Machine-learning estimates, not calculations

{"compound": "film of hexagonal MoC(10-10) on cubic Li₂Se(110)", "method": "ML-predicted r2SCAN+rVV10", "remark": "this method failed a lab check: work of separation", "work of interfacial separation [J m-2]": 0.73}
{"compound": "TiN(001)–Mo-terminated A15-type Mo₃Si(001) interface", "method": "ML-predicted r2SCAN+rVV10", "remark": "this method has passed no lab check, and failed one on pairs that react", "work of separation (WoS) [J m-2]": 2.37}
{"compound": "film of tetragonal TaRu(101) on tetragonal Nd₂O₂Te(103)", "method": "ML-predicted r2SCAN+rVV10", "remark": "this method failed a lab check: work of separation", "work of interfacial separation [J m-2]": 1.88}
{"compound": "Pnma PtSi(100) on I-42d CuAlTe2(001)", "method": "ML-predicted r2SCAN+rVV10", "remark": "this method failed a lab check: work of separation", "work of interfacial separation [J m-2]": 1.5}
{"compound": "film of cubic YbIn(110) on cubic ScNiBi(100)", "method": "ML-predicted r2SCAN+rVV10", "remark": "this method failed a lab check: work of separation", "work of interfacial separation [J m-2]": 1.87}
{"compound": "film of orthorhombic YGe₃(010) on orthorhombic BaH₂(100)", "method": "ML-predicted r2SCAN+rVV10", "remark": "this method failed a lab check: work of separation", "work of interfacial separation [J m-2]": 1.4}
{"compound": "film of cubic TiRe(110) on orthorhombic TaNi₃(010)", "method": "ML-predicted r2SCAN+rVV10", "work of interfacial separation [J m-2]": 5.25}
{"compound": "Fm-3m Al(100) on Pa-3 CuS2(110)", "method": "ML-predicted r2SCAN+rVV10", "work of interfacial separation [J m-2]": 2.57}